Machine-learning estimates, not calculations

Within surrogate r2SCAN+rVV10, P21/c Ca3WO6(001) on P63/mmc CuAlO2(10-10) is found to have a work per unit area to separate the interface into two free surfaces of 0.76 J/m2.
Within surrogate r2SCAN+rVV10, NbB (111)/LaZn (111) is found to have a work per unit area to separate the interface into two free surfaces of 3.02 J/m2.
Within surrogate r2SCAN+rVV10, RuB2 (001)/V3Ge (100) is found to have a work per unit area to separate the interface into two free surfaces of 5.27 J/m2.
Within surrogate r2SCAN+rVV10, Pd3Sn (100)/CoGe2 (111) is found to have a work per unit area to separate the interface into two free surfaces of 3.5 J/m2.
Within surrogate r2SCAN+rVV10, Fm-3m ZrC(100) on P-3m1 SrMg2Sb2(0001) (remark: this method failed a lab check: work of separation) is found to have a work per unit area to separate the interface into two free surfaces of 0.99 J/m2.
Within surrogate r2SCAN+rVV10, NiB (110)/Ti3InN (100) is found to have a work per unit area to separate the interface into two free surfaces of 4.3 J/m2.
Within surrogate r2SCAN+rVV10, hexagonal Co (0001)/LaBr3 (10-10) (remark: this method failed a lab check: work of separation) is found to have a work per unit area to separate the interface into two free surfaces of 0.5 J/m2.
Mo2N (001)/LuRh2 (100) was studied in surrogate r2SCAN+rVV10, where its work per unit area to separate the interface into two free surfaces equals 3.13 J/m2.
Within surrogate r2SCAN+rVV10, ZrC (100)/Gd2BiO2 (103) is found to have a work per unit area to separate the interface into two free surfaces of 1.57 J/m2.
Rh (110)/AgScSe2 (10-10) was studied in surrogate r2SCAN+rVV10 (remark: this method failed a lab check: work of separation), where its work per unit area to separate the interface into two free surfaces equals 2.21 J/m2.
Within surrogate r2SCAN+rVV10, HoRh (111)/RbAu (110) (remark: this method failed a lab check: work of separation) is found to have a work per unit area to separate the interface into two free surfaces of 1.4 J/m2.
Within surrogate r2SCAN+rVV10, Pn-3m Ag2O(110) on P-3m1 La2O2S(01-11) is found to have a work per unit area to separate the interface into two free surfaces of 1.36 J/m2.